Estimates, from a fitted model

For each compound: ML-estimated energy gap [eV]; ML-estimated volume per atom [Å³]; ML-estimated highest zone-centre phonon frequency [cm⁻¹]; ML-estimated static dielectric constant ε_s; ML-estimated thermal conductivity k [W m⁻¹ K⁻¹]
Na2Cd0.1Zn0.9Sn2S6 | 2.88 25.4 400 9 1.2
NiSnB2O6 | 4.18 9.39 1274 9 10
Cs9CrP4Se16 | 1.73 35.9 473 7.4 0.55
K2Hg3Se4 | 1.86 28.9 220 15 0.43
Mg0.92Cd0.08CoP2O7 | 4.16 10.93 1205 7.4 3.3
As0.12P0.88 | 0.24 19.87 480 13 11
BeP2 | 1.70 16.01 659 9 38
In1.31Ga0.69CuS3.5 | 1.76 21.1 384 12 2.1
FeAg0.92Tl0.08S2 | 0.81 21.2 367 14 3.0
Cs3AgP2Se12 | 1.87 32.2 458 8 0.52
La2Si4O11 | 7.04 13.41 1094 9 2.8
Al0.12Ga0.38In0.5P0.85N0.15 | 1.62 21.2 550 13 5.1
Zn3AsP | 0.98 19.07 329 19 2.7
Cd0.2Ga0.8As0.57Te0.43 | 1.27 25.9 269 13 3.5
Rb0.1Cs1.9TeBr6 | 2.21 36.2 200 8 0.41
CsHo2Ag3S5 | 2.37 23.6 314 14 0.63
RbTm1.4Tb0.6CuSe4 | 1.63 25.7 207 13 1.2
Al0.26Ga0.74As | 1.75 22.6 364 12 13
Se0.04S0.96O2 | 3.55 17.00 1289 4.9 2.1
Ba0.92Eu0.08Li2GeSe4 | 2.28 25.3 377 11 1.3
Sr0.4Ca0.6Mg2FeH8 | 2.49 9.32 1797 10 2.7
Lu6FeC11N20 | 3.15 14.62 2127 9 6.1
CsAuBr4 | 1.90 35.5 256 6.7 0.39
NaCaF3 | 10.81 13.81 416 7.9 3.7
Pt2Pd3S8 | 0.66 18.28 386 15 18
Y0.85La0.15Cl3 | 6.40 28.0 289 7.6 1.1
Al0.1Cd0.9Sb0.02Te0.98 | 1.57 33.0 260 11 1.8
Cu3Ga3S10 | 1.91 20.0 434 9 2.5
AlAgW2O8 | 3.16 11.84 987 15 1.8
Nb4Ag6Pb3S16 | 1.54 22.1 417 26 0.52
LiPrSi3O8 | 7.10 12.48 1131 8 1.8
Sr3S3ClO8 | 5.40 15.79 1043 9 1.6